According to ML-r2SCAN, TaV₃Ru₆ (P2₁/m) has a C66 of 112.8 GPa. At the ML-r2SCAN level, BaZrPdGe₂ (P4/nmm) shows a C66 of 45.1 GPa. At the ML-r²SCAN+rVV10 level, MgZnS₂ (Pna2₁) shows a C66 of 25.2 GPa. According to ML-r2SCAN, AsPd₆Rh (Cmmm) has a C66 of 61.5 GPa. At the ML-r2SCAN level, Sc2WAl9 (P4/mmm) shows a C66 of 82.0 GPa. According to ML-r2SCAN, Ti₃MnB₇ (Cmcm) has a C66 of 234.9 GPa. According to ML-r2SCAN, AuP5 (Cmmm) has a C66 of 24.4 GPa. At the ML-r2SCAN level, Ba₈Ir₂Au (C2/m) shows a C66 of 6.0 GPa. According to ML-r2SCAN, ScIn (I4/mmm) has a C66 of 48.9 GPa. According to ML-r2SCAN, La₂EuAg (P4/mmm) has a C66 of 18.6 GPa. At the ML-r2SCAN level, Pd₆AuSc (C2/m) shows a C66 of 72.6 GPa. At the ML-r2SCAN level, TaRhPt₄ (Cmmm) shows a C66 of 123.0 GPa. At the ML-r2SCAN level, Sr₂TaGa₂Pd₃Rh (C2/m) shows a C66 of 31.7 GPa. According to ML-r²SCAN+rVV10, AgCuCdSiS₄ (P2₁) has a C66 of 24.5 GPa. At the ML-r2SCAN level, MnCoGa2 (I4mm) shows a C66 of 84.1 GPa. At the ML-r2SCAN level, CaPt₃Si₂ (Imma) shows a C66 of 43.8 GPa. At the ML-r2SCAN level, In₃AsSeS₃ (Cm) shows a C66 of 16.8 GPa. At the ML-r2SCAN level, SrZrSi₃ (Cmcm) shows a C66 of 60.7 GPa. According to ML-r2SCAN, Er₂Nb₂C₃ (C2/m) has a C66 of 112.1 GPa. According to ML-r2SCAN, BaCu₅Si₂ (Immm) has a C66 of 38.6 GPa. At the ML-r2SCAN level, Co2NiAl (I-42d) shows a C66 of 100.2 GPa. At the ML-r2SCAN level, Sr₉Ca₇InP₇Rh₇N₂ (P4/nmm) shows a C66 of 40.5 GPa. At the ML-r2SCAN level, Y₃Cu₂La₄ (I4/mmm) shows a C66 of 21.4 GPa. According to ML-r2SCAN, Ba₃AgSn₃ (C2/m) has a C66 of 20.0 GPa.